These calculated values have been blurred a little, so none is exact

Q: What does approximate r2SCAN give for substitutional S on the O sublattice diffusing with a O vacancy with charge 0 in zircon, ZrSiO4 (remark: At the highest saddle the closed shell isn't the lowest electronic state)?
A: The migration barrier (in all three dimensions) is 3.64 eV.

Task: estimate the approximate r2SCAN result for Ni interstitial in charge state +2 in YF3 (Pnma) (orthorhombic, unpaired electrons: 2).
Answer: diffusion barrier (along [0 1 0]) 2.34 eV

Task: estimate the approximate r2SCAN result for the 0 state of Ni on interstitial sites in diamond.
Answer: kinetic barrier to long-range diffusion (in all three dimensions) 0.4 eV

Task: estimate the approximate r2SCAN result for Au migration by the vacancy mechanism in W (Im-3m) (bcc, on W's site, paired with a vacancy of W).
Answer: migration enthalpy (in all three dimensions) 1.98 eV

Task: estimate the approximate HSE06 result for Mg_Hf–V_Hf pair with charge -6 in HfO2 (P21/c) (monoclinic) (remark: The guest and the vacancy have formal charges of one sign, so they may repel, and be kept together only by the definition).
Answer: diffusion barrier (along [0 0 1]) 1.68 eV

Q: What does approximate HSE06 give for interstitial iron diffusion in MoS2 (P63/mmc) (bulk 2H, charge +1, unpaired electrons: 3)?
A: The migration barrier (within the (0 0 1) plane) is 0.32 eV.

Task: estimate the approximate r2SCAN result for Au on the Ti site paired with a Ti vacancy in TiSi2 (C54).
Answer: long-range migration barrier (along [0 1 1]) 4.16 eV

Q: What does approximate HSE06 give for the interstitial Pt atom in charge state +2 in Ga2O3 (C2/m) (β-phase)?
A: The rate-limiting migration barrier (along [0 1 0]) is 1.12 eV.

Task: estimate the approximate r2SCAN result for the Cl_O-V_O pair in charge state +3 in Y2O3 (bixbyite).
Answer: activation energy for migration (in all three dimensions) 1.66 eV

Q: What does approximate r2SCAN give for aluminum hopping via vacancies in ZnTe (F-43m) (zinc-blende, on Zn's site, paired with a vacancy of Zn, charge -1)?
A: The kinetic barrier to long-range diffusion (in all three dimensions) is 1.33 eV.

Task: estimate the approximate r2SCAN result for interstitial P atoms, q = 0 in bulk 2H-WSe2 (unpaired electrons: 1).
Answer: migration barrier (within the (0 0 1) plane) 2.04 eV

Task: estimate the approximate r2SCAN result for La(i)^+3 in θ-Al2O3.
Answer: activation energy for migration (along [0 1 0]) 1.43 eV

Q: What does approximate r2SCAN give for the Mo_Co-V_Co pair in Co (P63/mmc) (hcp)?
A: The migration barrier (in all three dimensions) is 1 eV.

Task: estimate the approximate r2SCAN result for substitutional S on the N sublattice diffusing with a N vacancy in the +2 charge state in orthorhombic Si2N2O (remark: At the highest saddle the closed shell isn't the lowest electronic state).
Answer: migration enthalpy (along [0 0 1]) 4.89 eV

Task: estimate the approximate r2SCAN result for the +1 state of interstitial Li atoms in BAs (F-43m) (zinc-blende).
Answer: activation energy for migration (in all three dimensions) 1.37 eV

Q: What does approximate r2SCAN give for the Co interstitial [0] in hafnon, HfSiO4 (unpaired electrons: 1)?
A: The migration barrier (along [0 0 1]) is 0.33 eV.